Machine-learning estimates, not calculations

Within estimated HSE06, Al substituting for Ga immediately neighbouring Re on the Ga sublattice in wurtzite GaN is found to have a E_B (neutral) of 0.02 eV. The +1 state of the Fe interstitial in tetragonal ZrO2 was studied in ML-estimated r2SCAN, where its hopping barrier for long-range diffusion equals 1.95 eV. A single Y atom replacing Si and the F_O substitutional defect side by side in quartz (SiO2) in P3221 was studied in ML-HSE06, where its energy released by the reaction F_O(-1) + Y_Si(-1) → F_O–Y_Si(-2) equals 0.12 eV. Interstitial Cr diffusion in Si in Fd-3m (diamond-cubic, charge -1) was studied in ML-predicted r2SCAN, where its energy barrier for diffusion (excluding formation) equals 0.84 eV.